Estimates for ideal, clean interfaces

Compound, Method, Remark, Result
P4/mmm CoPt(100) on F-43m NbRuSb(110), ML-r2SCAN+rVV10, this method failed a lab check: work of separation, separation work 3.64 J m⁻²
I-4 Ni3P(110)/Fd-3m C(110) junction, ML-r2SCAN+rVV10, this method failed a lab check: work of separation, separation work 3.17 J m⁻²
I41md TaAs(001)/P63/m Nb3Se4(11-20) junction, ML-r2SCAN+rVV10, -, separation work 1.73 J m⁻²
Im-3m Mo(110) on P63/mmc Nb2AlC(10-10), ML-r2SCAN+rVV10, -, separation work 3.33 J m⁻²
Pm-3n Mo3Ge(111)/Pmn21 Cu2ZnSiS4(010) junction, ML-r2SCAN+rVV10, this method failed a lab check: work of separation, separation work 2.14 J m⁻²
Zr-terminated Zr2SnC(0001)–Al3Sc(111) interface, ML-r2SCAN+rVV10, "this method has passed no lab check, and failed one on pairs that react", ideal work of separation (W_sep) 3.26 J m⁻²
Pnma Nb2C(100)/P3221 SiO2(10-10) junction, ML-r2SCAN+rVV10, this method failed a lab check: work of separation, separation work 3.18 J m⁻²
P6222 NbGe2(0001)/Pm-3m ZrRh3(111) junction, ML-r2SCAN+rVV10, -, separation work 4.43 J m⁻²
Pnma Cr3C2(001) on Pm-3m FeCo(110), ML-r2SCAN+rVV10, -, separation work 4.78 J m⁻²
TaSi2(0001)–Zr(0001) interface, ML-r2SCAN+rVV10, "this method has passed no lab check, and failed one on pairs that react", ideal work of separation (W_sep) 4.39 J m⁻²
R-3 Mo3Te4(10-11)/P-6m2 WC(10-10) junction, ML-r2SCAN+rVV10, -, separation work 1.1 J m⁻²
I41md NbP(001)/P6422 TaSi2(0001) junction, ML-r2SCAN+rVV10, -, separation work 4.8 J m⁻²